Task: estimate the ML-r2SCAN+rVV10 result for hexagonal Ga$_8$Ge$_6$As$_3$Ir$_4$Au$_3$ (P6$_3$mc).
Answer: predicted band gap 0.0 eV

Task: estimate the ML-r2SCAN with HSE06's shift result for melt-quenched amorphous InGeSe (atomic ratio In:Ge:Se = 34:22:44) (remark: a learned potential made the glass; this method failed a lab check).
Answer: predicted Tauc gap 0.5 eV

Task: estimate the ML-DFT (r2SCAN) result for a pair of Cu_Zn and Zn_Cu antisite defects in monoclinic Cu$_2$AgZn$_2$ (C2/m) (charge: 0).
Answer: energy to exchange two nearby atoms 0.0 eV

Q: What does ML-r2SCAN+rVV10 give for triclinic C$_{10}$H$_{12}$ClNO$_2$ (P$\bar{1}$)?
A: The formation energy is -0.2 eV/atom.

Task: estimate the ML-r2SCAN+rVV10 result for the (310) face of tetragonal Y$_5$PdTe$_4$ (I4/m).
Answer: work function 3.2 eV

Q: What does ML-hybrid DFT (HSE06) give for orthorhombic AlCr$_3$Ga$_2$S$_9$ (Pnma)?
A: The predicted band gap is 2.5 eV.

Task: estimate the ML-r2SCAN with HSE06 band edges result for Cu at the In position in rhombohedral BiInO$_3$ (R3c) (remark: further charges may be stable).
Answer: transition level above valence band (+1/0) 0.9 eV

Q: What does ML-DFT (r2SCAN) give for monoclinic La$_2$Mg$_3$Ga$_2$ (C2/m)?
A: The resistivity at 300 K is 56 μΩ cm.

Q: What does ML-DFT (r2SCAN) give for the (01-14) surface of CuMgMo2N3 (P3m1)?
A: The surface energy is 1.9 J/m2.

Q: What does ML-DFT (r2SCAN) give for PuMg₂Ca₂N₄ (C2/m, No. 12)?
A: The formation energy is -1.2 eV/atom.

Q: What does ML-r2SCAN+rVV10 give for melt-quenched amorphous Zn–In–Sn–O (18.9 at.% Zn, 13.8 at.% In, 9.2 at.% Sn and 58.1 at.% O) (remark: a learned potential made the glass)?
A: The Young's modulus is 108 GPa.

Task: estimate the ML-r2SCAN with HSE06 band edges result for ScAu on top of InAlAs$_2$ (110) (remark: this method failed a lab check).
Answer: electron barrier 0.3 eV

Task: estimate the ML-r2SCAN+rVV10 result for PdS$_2$ monolayer/Rh (100).
Answer: unrelaxed work of separation 2.5 J/m²

Task: estimate the ML-r2SCAN+rVV10 result for amorphous Al30Se70 (remark: a learned potential made the glass).
Answer: density 3.9 g/cm³

Q: What does ML-DFT (r2SCAN) give for a neutral O vacancy in rhombohedral Mg$_{11}$Al$_6$Ti$_6$O$_{32}$ (R$\bar{3}$m) (O-rich)?
A: The formation energy is 6.2 eV.

Q: What does ML-DFT (r2SCAN) give for the (111) surface of Ag8GdGa7O16 (P1)?
A: The surface energy is 0.9 J/m2.

Q: What does ML-DFT (r2SCAN) give for the (0001) face of hexagonal WNiP$_2$ (P6$_3$/mmc)?
A: The work function is 4.6 eV.

Q: What does ML-hybrid DFT (HSE06) give for the (0001) surface of NaLuF4 (P-3) (from the bulk band edges)?
A: The ionization potential is 9.5 eV.

Q: What does ML-r2SCAN+rVV10 give for 1T′-CuTe$_2$ bilayer (remark: this method failed a lab check)?
A: The work of separation is 0.49 J/m².

Q: What does ML-DFT (r2SCAN) give for Pt$_2$Ga$_3$ on top of GaAs (110)?
A: The interface energy is 0.9 J/m².

Q: What does ML-r2SCAN+U and HSE06 give for Mg2VF6 (P42/mnm)?
A: The static dielectric constant is 4.8.

Q: What does an ML model of a learned potential give for melt-quenched amorphous Sc–Si–O–N (25 at.% Sc, 16 at.% Si, 38.4 at.% O and 20.7 at.% N)?
A: The density is 3.5 g/cm³.

Q: What does ML-r2SCAN+rVV10 with HSE06 band edges give for Cu$_2$ZnSiS$_4$ (010)/Sm$_2$O$_2$S (01$\bar{1}$1) (remark: 4f levels left out)?
A: The valence offset (film less substrate) is 0.7 eV.

Task: estimate the ML-r2SCAN+rVV10 with HSE06 band edges result for C at the As position in monoclinic LaAs$_2$ (P2$_1$/c) (remark: further charges may be stable).
Answer: transition level above valence band (0/-1) 0.2 eV